Machine-learning estimates for materials that may not exist (not calculations)

[ML-r²SCAN+rVV10] orthorhombic IrSi (101) grown on orthorhombic CuSbS2 (001) (remark: this method failed a lab check): ideal work of separation (W_sep) = 1.33 J/m2
[ML-r²SCAN+rVV10] P63mc MgTe(10-10) on C2/m Ni3Sn4(20-1) (remark: this method failed a lab check): ideal work of separation (W_sep) = 0.91 J/m2
[ML-r²SCAN+rVV10] P63/mmc Lu(10-10) on P-3m1 HfS2(0001) (remark: this method failed a lab check): ideal work of separation (W_sep) = 2.04 J/m2
[ML-r²SCAN+rVV10] orthorhombic SrZrO3 (010) grown on cubic BaO (100) (remark: this method failed a lab check): ideal work of separation (W_sep) = 2.86 J/m2
[ML-r²SCAN+rVV10] tetragonal In (101) grown on monoclinic HfS3 (001) (remark: this method failed a lab check): ideal work of separation (W_sep) = 0.44 J/m2
[ML-r²SCAN+rVV10] Pm-3m TmIn3(111) on R-3m CuRhO2(10-14) (remark: this method failed a lab check): ideal work of separation (W_sep) = 2.75 J/m2
[ML-r²SCAN+rVV10] orthorhombic Hf3AlN (001) grown on orthorhombic MgB7 (001) (remark: this method failed a lab check): ideal work of separation (W_sep) = 3.15 J/m2
[ML-r²SCAN+rVV10] orthorhombic Cu3Sn (100) grown on cubic Cs2GeF6 (111) (remark: this method failed a lab check): ideal work of separation (W_sep) = 0.20 J/m2